# Learned estimates of DFT results for materials that may not exist

Calculations on CoSi2(111) covered by SrS2(112), fit 2 with ML-r²SCAN+rVV10 (remark: this method failed a lab check) yield a work of interfacial separation of 1.3 J m⁻².

With ML-r²SCAN+rVV10, we obtain for Pm-3m SrMg(110) on Fd-3m Si(110), fit 3 (remark: this method failed a lab check) a work of interfacial separation of 2.1 J m⁻².